None of the values below was calculated or measured; each is a machine-learned estimate of what the named method would yield. Some random noise has been added.

For one H atom in an interstitial position held at the vacancy-centred B4V cluster in Ge, we find the estimated HSE06 interstitial detachment energy (cost of moving the added interstitial far from the cluster, all species neutral) to be 3.3 eV.
We consider substitutional N at the HfRh3/Si(110) interface (remark: an idealized interface), for which the estimated r²SCAN interface segregation energy is about -3.7 eV.
At the estimated r²SCAN level, the relaxed work of separation (impurity left on the energetically preferred surface) for Rh(001)/B-terminated aluminium diboride-type NbB2(0001) with P impurities at 6.9e14 cm⁻² between film and substrate (remark: not checked against measurements) is 1.04 J/m2.
Going by estimated HSE06, the association energy (> 0 is attractive) for neutral defects for interstitial Cl next to interstitial vanadium in 2H-WSe2 (P63/mmc) should be 2.0 eV.
In this work, the interface segregation energy (referenced to the dopant inside the semiconductor, negative if the best interface site attracts it) for Mg substituting for Si at the interface of Ni3Ge on SiGe(100) (remark: an idealized interface) at the estimated r²SCAN level is -2.0 eV.
Estimated r²SCAN | the interface between Pt(001) and delafossite-type PdCoO2(01-12) containing 8.7 atoms/nm² of Mg (remark: not checked against measurements) | relaxed work of separation (impurity left on the energetically preferred surface) | 1.99 J/m2
The estimated HSE06 data give the binding energy (neutral pair from neutral constituents, isolated defects minus complex) for interstitial H next to interstitial Li in wurtzite GaN (P63mc) as 1.7 eV.
This section concerns B-terminated aluminium diboride-type NbB2(0001) coated with Au(001), with a sheet density of 4.0e14 Zr atoms per cm² at the boundary (remark: this method has passed no lab check, and failed one on pairs that react), whose work of adhesion (energy per area to part the interface into relaxed surfaces, leaving the impurity where the energy is lower) in estimated r²SCAN+rVV10 is about 3.6 J/m2.
Method: estimated r²SCAN+rVV10; property: relaxed work of separation; structure: the W(110)/rock salt-type HfN(110) junction incorporating 9.2e14 Si atoms per square centimetre (remark: this method has passed no lab check, and failed one on pairs that react); value: 3.46 J/m2.
The predicted Eb for neutral pair from neutral constituents (> 0 is attractive) for interstitial gold neighboring a substitutional gallium impurity in diamond-cubic Ge (Fd-3m), using estimated HSE06, is about 0.7 eV.
For the work of separation (relaxed, with the impurity staying on whichever surface gives the lower energy) for In(101) on fluorite-type CeO2(111) with 7.9 O atoms per square nanometre trapped beneath the film (remark: not checked against measurements), the estimated r²SCAN value is 1.3 J/m2.
For an interface between Nb3Sn and Si(100) containing a substitutional Mg atom (remark: an idealized interface), estimated r²SCAN gives the segregation energy per dopant atom as -2.4 eV.
If estimated r²SCAN is used for substitutional B at the plane of contact between amorphous Al2Si2O7 and Ge(100) (remark: an idealized interface; a learned potential made the glass), the resulting bulk-to-interface segregation energy is about -2.63 eV.
We consider the Mn–Br complex (Mn_Ge–Br_Ge) in diamond-cubic Ge (Fd-3m), for which the estimated HSE06 complex binding energy for neutral pair from neutral constituents (energy released on pairing) is 1.8 eV.
